Estimated by a model fitted to DFT

compound  functional  remark  ideal work of separation [J m-2]
La(001) in contact with Ca-terminated CaSnO3(010) (orthorhombic perovskite structure)  surrogate r²SCAN+rVV10  this method failed a lab check: a work of adhesion's change between two substrates  1.3
Fm-3m Co2MnGa(110) on P4132 Nb3Al2C(110)  surrogate r²SCAN+rVV10  -  3.9
AgCoO2(10-10) on a CuGaO2(01-12) substrate  surrogate r²SCAN+rVV10  -  1.4
Fm-3m LuS(100) on Pnma Ru4Si3(001)  surrogate r²SCAN+rVV10  -  2.4
TiSe2(0001) on a RbLuSe2(10-14) substrate  surrogate r²SCAN+rVV10  this method failed a lab check: work of separation  0.4
CuAu(110) on a Zr2Si(101) substrate  surrogate r²SCAN+rVV10  -  3.4
TaO2(100) on a K2O(111) substrate  surrogate r²SCAN+rVV10  this method failed a lab check: work of separation  0.5
Li(110) on Nb2C(01−11) (anti-CdI2 structure)  surrogate r²SCAN+rVV10  this method has passed no lab check, and failed one on pairs that react  2
F-43m AlAs(111)A on R-3m NaTmS2(0001)  surrogate r²SCAN+rVV10  -  0.8
DyH2(110) on a CaZnF4(001) substrate  surrogate r²SCAN+rVV10  this method failed a lab check: work of separation  1.2
Ibam V6Si5(110) on F-43m BAs(110)  surrogate r²SCAN+rVV10  this method failed a lab check: work of separation  2.2
Hf(0001) in contact with W-terminated W2B(001) (CuAl2 structure)  surrogate r²SCAN+rVV10  this method has passed no lab check, and failed one on pairs that react  5.2
P4/mmm BaNb4O6(001) on Fd-3m YIr2(110)  surrogate r²SCAN+rVV10  -  1.9
NdSF(001) on a Nd2O3(0001) substrate  surrogate r²SCAN+rVV10  -  1
BaF2(110) on a Ba2TiO4(10-1) substrate  surrogate r²SCAN+rVV10  -  0.8
Pmn21 Ag3PSe4(010) on I-42m Ag2BaGeS4(100)  surrogate r²SCAN+rVV10  -  0.5